Estimated by a model fitted to DFT

| compound | symmetry | system | theory | remark | result |
|---|---|---|---|---|---|
| α-quartz SiO<sub>2</sub> | - | germanium atom occupying a silicon lattice site paired with a beryllium atom occupying a silicon lattice site | ML-estimated HSE06 | shallow levels aren't counted | transition level below conduction band (+1/0) 7.39 eV |
| 2H-WS<sub>2</sub> | P6<sub>3</sub>/mmc | zirconium atom occupying a tungsten lattice site paired with a tantalum atom occupying a tungsten lattice site | ML-HSE06 | shallow levels aren't counted | transition level below conduction band (-2/-3) 0.42 eV |
| ceria (CeO<sub>2</sub>) | - | interstitial vanadium paired with a gallium atom occupying an oxygen lattice site | surrogate HSE06 | shallow levels aren't counted | transition level below conduction band (+2/+1) 0.91 eV |
| monoclinic HfO<sub>2</sub> | - | interstitial nitrogen paired with a lanthanum atom occupying a hafnium lattice site | estimated HSE06 | shallow levels aren't counted | transition level below conduction band (+1/0) 3.56 eV |
| GaN | - | lanthanum atom occupying a gallium lattice site paired with a calcium atom occupying a gallium lattice site | surrogate HSE06 | shallow levels aren't counted | transition level below conduction band (+1/0) 2.98 eV |
| rutile TiO<sub>2</sub> | P4<sub>2</sub>/mnm | tantalum atom occupying a titanium lattice site paired with a bromine atom occupying an oxygen lattice site | estimated HSE06 | shallow levels aren't counted | transition level below conduction band (+4/+2) 2.96 eV |
| diamond cubic Si | Fd-3m | interstitial Cr next to interstitial K | estimated HSE06 | shallow levels aren't counted | transition level below conduction band (+2/+1) 0.45 eV |
| monoclinic ZrO<sub>2</sub> | P2<sub>1</sub>/c | magnesium atom occupying a zirconium lattice site paired with a beryllium atom occupying a zirconium lattice site | surrogate HSE06 | shallow levels aren't counted | transition level below conduction band (-1/-2) 3.59 eV |